Estimates, from a fitted model

ML-estimated energy of formation [eV/atom]:
NiAu<sub>4</sub>: 0.03
YIO: -3.02
Cu<sub>3</sub>Cs<sub>0.05</sub>N<sub>0.95</sub>O<sub>0.396</sub>: 0.05
Sr<sub>5</sub>Bi<sub>3</sub>: -0.98
Zn2Si: -0.06
HBr<sub>3</sub>: -0.14
Zr<sub>2</sub>N: -1.41
Na2LiH3S2O9: -1.72
Rb<sub>2</sub>NaDyCl<sub>6</sub>: -2.44
Sn<sub>4</sub>Ge<sub>3</sub>Te<sub>11</sub>: -0.22
PrNd<sub>2</sub>: -0.06
KAl<sub>2</sub>: -0.05
ClPd: -0.47
Rb<sub>4</sub>PbI<sub>6</sub>: -1.37
monoclinic GaN<sub>3</sub> (space group C2/m): 0.30
Sm<sub>5</sub>Ru<sub>2</sub>: -0.28
LaB<sub>13</sub>: -0.31
Cr2Te2.92S0.08: -0.40
La<sub>5</sub>As<sub>3</sub>: -1.30
hexagonal Co<sub>0.15</sub>In<sub>0.85</sub>Se<sub>2</sub> (space group P6<sub>3</sub>/mmc): -0.49
cubic Zn<sub>2</sub>C (space group Fm-3m): 0.17
Si<sub>2</sub>Bi<sub>2</sub>O<sub>2</sub>: -1.03
SmHO<sub>2</sub>: -2.85
NI: 0.57